Estimates, from a fitted model

compound | ML-estimated bandgap [electronvolts]
NaHo0.5Er0.5GeO4 5.13
CaZrO0.2S2.8 2.23
Ge(SO3)2 5.79
monoclinic KInSe3 (P2_1/c) 1.99
BaSbBrO2 3.49
Rb2EuSnSe5 1.40
Mn0.11Sb0.89O2 2.94
trigonal Cs3Bi1.19Sb0.81Br9 (P-3m1) 2.42
Ga2GePbS6 2.50
BiI0.4Br0.6 0.17
Li0.7Ag0.3GaSe2 2.47
Cu2ZnSnS3.37Se0.63 1.43
MgLi2SnS4 3.22
Rb2FeGe3Se8 1.82
Ba2Mn2Te2O11 2.05
CeCdGeSe4 1.85